Estimated by a model fitted to DFT

With surrogate r²SCAN+rVV10, we obtain for a Dy2O2Te (102) (I4/mmm)/CuBSe2 (110) (I-42d) stack a W_sep of 0.62 J/m². Calculations on an Ag3Sn (001) (Pmmn)/KAlF4 (102) (P4/mbm) stack with surrogate r²SCAN+rVV10 (remark: this method failed a lab check: work of separation) yield a W_sep of 0.26 J/m². With surrogate r²SCAN+rVV10, we obtain for a V5Si3 (101) (I4/mcm)/W5Si3 (101) (I4/mcm) stack a W_sep of 5.04 J/m². With surrogate r²SCAN+rVV10, we obtain for a MgAu (110) (Pm-3m)/NbAs2 (20-1) (C2/m) stack a W_sep of 1.82 J/m². Calculations on R-3m PtCoO2(01-12) on P63/mmc CrSb(10-10) with surrogate r²SCAN+rVV10 yield a W_sep of 1.98 J/m². Calculations on a TiH2 (101) (I4/mmm)/CuAl (10-1) (C2/m) stack with surrogate r²SCAN+rVV10 yield a W_sep of 1.88 J/m². With surrogate r²SCAN+rVV10, we obtain for an IrGe4 (10-11) (P3121)/Li2S (110) (Fm-3m) stack (remark: this method failed a lab check: work of separation) a W_sep of 0.53 J/m². Calculations on Im-3m Ta(111) on I-42d CuGaSe2(110) with surrogate r²SCAN+rVV10 (remark: this method failed a lab check: work of separation) yield a W_sep of 2.92 J/m².